Neural-network predictions for real and hypothetical materials (not calculations):

[ML-DFT-r2SCAN] rhombohedral Ac₂BiAs (space group R3̄m, no. 166): Young's modulus (Y) = 80 GPa
[ML-r²SCAN+U] orthorhombic Mn₅P₂H₂O₁₁ (space group Pnma, no. 62): magnetic moment = 0.000 μ_B/atom